Predictions of a model fitted to DFT for known or invented materials (not calculations):

crystal & symmetry & theory & result \\
\hline
hexagonal Sc$_{3}$Hf$_{2}$Ge$_{3}$ & P6$_{3}$/mcm & ML-r²SCAN & estimated E$_{gap}$ with SO coupling 0.00 eV \\
cubic BaPd & Pm-3m & ML-r²SCAN & crystal binding energy relative to isolated atoms 3.63 eV/atom \\
tetragonal LiAl(SeO$_{4}$)$_{2}$ & P-4 & ML-r²SCAN & speed of sound (transverse waves) 2.23 km s⁻¹ \\
tetragonal Y$_{2}$Pd$_{3}$ZnSn$_{4}$ & P-4m2 & ML-r²SCAN & interband contribution to ε$_{2}$ at 0.5 eV 49 \\
rhombohedral Ca$_{2}$NI & R-3m & ML-r2SCAN+rVV10 & largest phonon frequency in the Brillouin zone 482 cm^-1 \\
tetragonal U$_{3}$FeCu$_{3}$B$_{2}$O$_{18}$ & P4$_{2}$nm & ML-r2SCAN+U shifted to the HSE06 gap & refractive index for 589 nm light polarised normal to the c axis 2.95 \\
orthorhombic Al$_{4}$MoRu$_{3}$ & Pmmm & ML-r²SCAN & speed of sound (transverse waves) 3.71 km s⁻¹ \\
CdSnPbCl6 & R3 & ML-r2SCAN+U+rVV10 & electron effective mass in the ab plane 1.49 mₑ \\
La2HfAl2Ga4Ag & P-1 & ML-r²SCAN & ⟨ε$_{2}$^inter⟩ (800–2500 nm) 36.0 \\
monoclinic Ti$_{2}$Mo$_{2}$C$_{3}$ & C2/m & ML-r²SCAN & imaginary relative permittivity (2nk) at 633 nm 21.6 \\
monoclinic La$_{2}$Al$_{3}$Ni$_{2}$Zr & P2/c & ML-r²SCAN & interband contribution to ε$_{2}$ at 1 eV 35.5 \\
Mg6RhZn2 & P-3m1 & ML-r²SCAN & E$_{form}$ (SOC) -0.16 eV/atom \\